Surrogate-model predictions

Task: estimate the surrogate HSE06 result for a single H interstitial and Hf occupying one Ga site on neighbouring sites in wurtzite GaN (P63mc).
Answer: binding energy, neutral complex from neutral partners 1.92 eV

Task: estimate the surrogate HSE06 result for C on Si's site next to interstitial Mn in silicon.
Answer: energy gain upon C_Si(0) + Mn_i(+2) → C_Si–Mn_i(+2) -0.09 eV

Task: estimate the ML-predicted HSE06 result for Be on Ga's site next to Si on Ga's site in zinc-blende GaP (F-43m).
Answer: binding energy at E_F = mid-gap 0.34 eV

Q: What does ML-HSE06 give for mobile interstitial Sn in charge state +4 in Si3N4 (P63/m) (β-phase)?
A: The migration barrier is 0.5 eV.

Task: estimate the ML-estimated HSE06 result for Ca substituting for Si next to one Al atom in place of a host Si atom in 3C-SiC (remark: shallow levels aren't counted).
Answer: ε(-1/-2) − E_V 1.19 eV

Q: What does ML-estimated r2SCAN give for N migration by the interstitial mechanism in In2O3 (Ia-3) (bixbyite, charge +1)?
A: The hopping barrier for long-range diffusion is 1.88 eV.

Q: What does surrogate r2SCAN give for interstitial P, q = +5 in MgO (rock-salt)?
A: The migration barrier is 3.23 eV.

Task: estimate the surrogate HSE06 result for the V_Al-Ni_i complex in sapphire (Al2O3) (remark: shallow levels aren't counted).
Answer: +1/0 transition level relative to the CBM (downward) 6.46 eV

Task: estimate the ML-predicted HSE06 result for substitutional tellurium on the germanium sublattice next to an oxygen interstitial in germanium.
Answer: binding energy of the pair in charge state +2 0.11 eV

Q: What does ML-predicted HSE06 give for a single O vacancy with one Na atom in place of a host Ga atom as its nearest neighbour in InGaZnO4 (P2/m) (an ordered alloy)?
A: The fixed-charge binding energy (q = 0) is 1.99 eV.

Q: What does ML-estimated HSE06 give for Cl at an As site next to a Fe atom occupying a Ga site in In0.5Ga0.5As, with In and Ga in alternate (001) planes (the real alloy is mostly random)?
A: The binding energy for all-neutral constituents is 1.3 eV.

Q: What does ML-predicted HSE06 give for a Nb atom occupying a Sr site next to a Cl interstitial in tetragonal SrTiO3 (remark: shallow levels aren't counted)?
A: The transition level above valence band (+3/+2) is 2.18 eV.

Task: estimate the ML-predicted HSE06 result for selenium at a nitrogen site paired with a W_Al substitution in w-AlN (remark: shallow levels aren't counted).
Answer: +3/+2 ionization level above the VBM 1.72 eV

Task: estimate the estimated HSE06 result for a complex of Be at a site normally held by Zr and W occupying one Zr site at nearest-neighbour separation in Hf0.5Zr0.5O2 in hafnia's polar orthorhombic form, with Hf and Zr in alternate (001) planes (remark: shallow levels aren't counted).
Answer: transition level above valence band (+1/0) 1.07 eV

Q: What does surrogate HSE06 give for the Cl_As-Ga_Al complex in cubic AlAs?
A: The fixed-charge binding energy (q = +2) is 0.21 eV.

Q: What does ML-predicted HSE06 give for Li on B's site next to Y on B's site in cubic BN?
A: The E_B (neutral) is 1.88 eV.